Estimates, from a fitted model

For each compound: ML-estimated volume per atom [Å^3]; ML-estimated bulk modulus [GPa]; ML-estimated highest phonon frequency [cm⁻¹]; ML-estimated thermal conductivity [W/mK]; ML-estimated point of fusion [K]
NdO0.3F0.7SbMo2 [P4/nmm]: 18.75, 121, 456, 3.9, 1700
KNiAsH2O5: 11.83, 47.9, 2058, 2.2, 1100
NbFeCoGa: 13.12, 196, 260, 18, 1600
CaGaH5: 10.92, 29.9, 1858, 2.7, 630
SmTi2O5: 12.03, 153, 760, 2.0, 2000
K2FeBr4: 31.4, 17.0, 220, 0.9, 780
NbMgTe2: 23.6, 64, 290, 2.4, 1500
Ta2Ni0.32Co0.68S5: 18.52, 77, 426, 2.3, 1500
Au8Bi2O15 [P-1]: 13.80, 103, 662, 4.0, 1100
Ca3YIn4O12: 12.79, 152, 633, 2.6, 2000
SrRh2Sn2: 21.8, 78, 219, 30, 1600
NH4HBr2: 13.89, 13.5, 2827, 1.2, 440
AlCoH4O2F5: 9.52, 53, 2279, 2.5, 760
Hf5AlTe1.5Se1.5: 21.5, 97, 302, 4.5, 2000
As5B2Si: 17.18, 75, 679, 14, 1200
AgZnPH2O5: 10.85, 58, 2611, 1.1, 840
Ga8C3N4: 12.15, 155, 862, 21, 1500
PrI3O9: 15.69, 45.8, 799, 1.1, 930
Mo2As2.4P0.6: 16.52, 161, 418, 7.6, 1600
Mo0.75W0.25: 15.60, 279, 260, 130, 2900
SbCu3: 14.78, 101, 205, 39, 1000
InRh0.8Ru0.2: 16.39, 157, 212, 38, 1700
La2ErCoO6: 13.05, 153, 688, 2.1, 2300
Cr(FeGe)6: 13.14, 154, 326, 3.2, 1300